Machine-learning estimates, not calculations

At the ML-r²SCAN+rVV10 level, RbLaS2 (10-11) on top of Si (110) shows a work of separation of 1.02 J/m².
According to ML-r²SCAN+rVV10, CsCl-type TiTc (110) on NaCl-type InTe (111) has a work of separation of 2.19 J/m².